None of the values below was calculated or measured; each is a machine-learned estimate of what the named method would yield. Some random noise has been added.

Within the ML-predicted HSE06 approximation, the association energy (energy released on pairing, with all species neutral) for Al at a site normally held by Zn adjacent to interstitial Nb in ZnS takes the value 0.6 eV.
Density functional theory with ML-predicted HSE06 puts the defect-defect binding energy for the 1NN complex of the Ti interstitial with one Ru atom in place of a host Ga atom in GaN (P63mc) (remark: all defects neutral) at 2.3 eV.
Going by ML-predicted HSE06, the binding energy (drop in energy from two distant neutral defects to one neutral pair) for a pair of adjacent defects in wurtzite GaN comprising a single C atom replacing Ga and one Te atom in place of a host N atom should be 2.0 eV.
With ML-predicted HSE06, the neutral-pair binding energy (positive when the pair is more stable than its separate neutral parts) for substitutional La on the Al site and interstitial Ag in adjacent positions in the Al2O3 (C2/m) lattice is about 0.67 eV.
Within ML-predicted HSE06, the neutral-pair binding energy for substitutional Ba on the C site and C at an interstitial site side by side in diamond comes to 2.9 eV.
